# Values estimated by a neural network for materials that may not exist

Fm$\bar{3}$m Au(111) covered by P$\bar{3}$m1 Co$_{2}$AlSi$_{2}$(11$\bar{2}$0), lattice match 2; ML-r²SCAN+rVV10; contact potential: -0.31 eV